A fitted model's guesses for known or invented materials.

With ML-r2SCAN with HSE06's shift, we obtain for amorphous 47.1Al₂O₃–36.8ZrO₂–16.2HfO₂ (mol%) (remark: a learned potential made the glass; this method failed a lab check) an estimated optical gap E_opt from Tauc extrapolation of 5.5 eV. With ML-r2SCAN+rVV10 with HSE06 band edges, we obtain for the Tl(0001)–Zr-terminated SrZrO₃(010) interface an n-type Schottky barrier height of 1.7 eV. With ML-r2SCAN+rVV10, we obtain for Ga₂La₂CsSbSe₃S (space group No. 4) a bulk elastic modulus of 36 GPa. With ML-DFT-r2SCAN, we obtain for VLiS₂ (space group No. 139) a modulus of rigidity of 49 GPa.